ML-r²SCAN gives TmV₂Si₂ [I4/mmm] a R(550 nm) of 53.6 %.
ML-r²SCAN predicts that Ir5MgGa4 [P4/mmm] has a R(550 nm) of 46.5 %.
ML-r²SCAN gives Al₉Cu₁₂Bi₂Au₁₆ [Pmm2] a R(550 nm) of 64.6 %.
ML-r²SCAN gives La₂HfRh₄As₃ [P-4m2] a R(550 nm) of 44.6 %.